At the ML-r²SCAN level, In2Sn2O7 (space group Fd-3m) shows a static dielectric constant of 24.
According to ML-r²SCAN, Rb₆Na₆BH₂₄Rh₃ (space group R3, no. 146) has a static dielectric constant of 8.
According to ML-r²SCAN, Ac₃Al₂Bi₃O₁₂ (space group Cmc2₁, no. 36) has a static dielectric constant of 33.
At the ML-r²SCAN level, RbLi₂Ga₂(AlO₃)₃ (space group Cm, no. 8) shows a static dielectric constant of 8.
At the ML-r²SCAN level, Ca9Si2SnH6 (space group R3) shows a static dielectric constant of 21.
According to ML-r²SCAN, YBeMnAs₂ (space group P3m1, no. 156) has a static dielectric constant of 19.
According to ML-r²SCAN and r²SCAN+rVV10, PtSeS (space group P3m1, no. 156) has a static dielectric constant of 21.
At the ML-r²SCAN level, CaTiGeO₅ (space group P-1, no. 2) shows a static dielectric constant of 30.
According to ML-r²SCAN, MnH₂₀C₂₈S₆N₆ (space group C2/c, no. 15) has a static dielectric constant of 4.4.
At the ML-r²SCAN+U, with HSE06's ε∞ level, SrNi2(PO4)2 (space group R-3) shows a static dielectric constant of 12.
At the ML-r²SCAN+U and HSE06 level, MoP₄O₁₂ (space group P-1, no. 2) shows a static dielectric constant of 6.3.
At the ML-r²SCAN+rVV10 level, NaLi₂In₃Se₆ (space group P-1, no. 2) shows a static dielectric constant of 15.
According to ML-r²SCAN, Ag₂In₂SnS₆ (space group C2/m, no. 12) has a static dielectric constant of 15.
According to ML-r²SCAN, PbBiO(AsO₄) (space group P-1, no. 2) has a static dielectric constant of 22.
According to ML-r²SCAN, LiNpO₃ (space group F-43m, no. 216) has a static dielectric constant of 17.
At the ML-r²SCAN and HSE06 level, Ba₂Cu₂SeSF₂ (space group P4mm, no. 99) shows a static dielectric constant of 13.